Calculated results with some random noise added

approximate HSE06 predicts that germanium at a substitutional site complexed with tellurium at a substitutional site (Ge_{Si}–Te_{Si}) in diamond cubic Si (#227) has a binding energy (positive if they attract) (between neutral defects) of 0.21 eV.
approximate HSE06 predicts that Be on Ga's site next to Hf on Ga's site in β-Ga2O3 (C2/m) has a binding energy (positive if they attract) (between neutral defects) of 3.85 eV.
approximate HSE06 gives niobium incorporated on the molybdenum sublattice complexed with a vacancy on the molybdenum sublattice (Nb_{Mo}–V_{Mo}) in 2H-MoS2 (#194) a binding energy (positive if they attract) (Nb_Mo(-1) + v_Mo(0) → Nb_Mo–v_Mo(-1)) of 0.55 eV.
approximate HSE06 predicts that strontium incorporated on the hafnium sublattice complexed with zirconium incorporated on the hafnium sublattice (Sr_{Hf}–Zr_{Hf}) in baddeleyite-type HfO2 has a binding energy (positive if they attract) (Sr_Hf(-1) + Zr_Hf(0) → Sr_Hf–Zr_Hf(-1)) of 0.24 eV.